- cubic Ni$_{3}$AgB [Pm$\bar{3}$m]: ML-DFT-r2SCAN imaginary dielectric function ε$_{2}$ (interband only) at 1 eV 52.0
- HgIn2Te4 [I-42m]: ML-r2SCAN+rVV10 amorphous limit of the lattice thermal conductivity 0.300 W m⁻¹ K⁻¹